trigonal Sr3Fe8W intermetallic in P3m1
functional: ML-r2SCAN meta-GGA
mean imaginary part of the interband dielectric function from 800 to 2500 nm: 42.1

orthorhombic La2AgIn intermetallic in Cmcm
functional: ML-r2SCAN meta-GGA
mean imaginary part of the interband dielectric function from 800 to 2500 nm: 37.3

monoclinic Ba4La4Ni2Ir intermetallic in C2/m
functional: ML-r2SCAN meta-GGA
mean imaginary part of the interband dielectric function from 800 to 2500 nm: 30.1

orthorhombic La2Pt5Cu5 intermetallic in Pmmm
functional: ML-r2SCAN meta-GGA
mean imaginary part of the interband dielectric function from 800 to 2500 nm: 37.2

tetragonal PdAl2Ga3 intermetallic in P4/mmm
functional: ML-r2SCAN meta-GGA
mean imaginary part of the interband dielectric function from 800 to 2500 nm: 67.3

tetragonal Ca2MgAu3Fe4 intermetallic in P-4m2
functional: ML-r2SCAN meta-GGA
mean imaginary part of the interband dielectric function from 800 to 2500 nm: 37.3

cubic CrFeGa intermetallic in F-43m
functional: ML-r2SCAN meta-GGA
mean imaginary part of the interband dielectric function from 800 to 2500 nm: 22.8

monoclinic BaSrSi2Ir4Rh4 in C2/m
functional: ML-r2SCAN meta-GGA
mean imaginary part of the interband dielectric function from 800 to 2500 nm: 45.1

orthorhombic SrLaAg12Ge2Bi2Au4 in Pmmn
functional: ML-r2SCAN meta-GGA
mean imaginary part of the interband dielectric function from 800 to 2500 nm: 39.7

cubic Eu2Pt2O7 (europium platinum oxide) in Fd-3m
functional: ML-r2SCAN meta-GGA
mean imaginary part of the interband dielectric function from 800 to 2500 nm: 3.1

tetragonal Sr2CuAu3Ge4 (strontium copper gold germanide) in P-4m2
functional: ML-r2SCAN meta-GGA
mean imaginary part of the interband dielectric function from 800 to 2500 nm: 30.3

Y4GaTeS2 in P2/m
functional: ML-r2SCAN meta-GGA
mean imaginary part of the interband dielectric function from 800 to 2500 nm: 18.2